Surrogate-model predictions for materials that may not exist

We ran ML-r2SCAN meta-GGA on amorphous Ni42P20W38 (remark: a learned potential made the glass) and found that its gravimetric density is 13.0 g/cm3. We ran ML-r2SCAN meta-GGA on In dissolved in Rh at 700 K and found that its free energy change per solute atom on segregation from the bulk to grain boundaries is -0.5 eV. When Ca11ThNb3C25 (P1) is calculated with ML-r2SCAN meta-GGA, the estimated band gap is 0.0 eV. We ran ML-r2SCAN meta-GGA on amorphous Si0.75Sr0.25OxNy (N/(N+O) = 0.13) (remark: a learned potential made the glass) and found that its estimated electronic gap counting tail states is 3.7 eV. We ran ML-r²SCAN+rVV10 on amorphous Si0.56H0.39C0.05 (ρ = 1.973 g/cm³) (remark: a learned potential made the glass) and found that its modulus of elasticity is 68 GPa. When TiMnFe4 (F-43m) is calculated with ML-r2SCAN meta-GGA, the G-modulus is 86 GPa. When Zr2IrPt (P2_1/m) is calculated with ML-r2SCAN meta-GGA, the incompressibility is 180 GPa. We ran ML-r2SCAN meta-GGA on a dilute Al impurity in niobium (P4_132) and found that its solution enthalpy referenced to the pure solute element is -0.9 eV. When MnYCo2Ge4 (Amm2) is calculated with ML-r2SCAN meta-GGA, the incompressibility is 111 GPa. When Th4PaO10 (I4/m) is calculated with ML-r²SCAN+rVV10, the incompressibility is 197 GPa. We ran ML-r²SCAN+rVV10 on amorphous ZnO-SnO2-Ga2O3 (36.3 mol% SnO2 and 17 mol% Ga2O3, balance ZnO) (remark: a learned potential made the glass) and found that its modulus of elasticity is 113 GPa. When the AcAl (211) surface (Pm-3m) is calculated with ML-r2SCAN meta-GGA, the work function is 2.8 eV. We ran ML-r2SCAN meta-GGA on V(N)[0] in Li2GeN2 (I-42d) (N-rich regime) and found that its defect formation energy is 3.2 eV. We ran ML-r2SCAN meta-GGA on the (10-12) surface of ZrYAl (P63/mmc) and found that its work function is 3.5 eV. When amorphous Ga70Sn15Al15 oxide is calculated with ML-r²SCAN+rVV10 (remark: a learned potential made the glass), the gravimetric density is 5.3 g/cm3. When V(Al)[0] in AlHf2O3 (P2_1/c) (Al-rich regime) is calculated with ML-r2SCAN meta-GGA, the defect formation energy is 1.4 eV.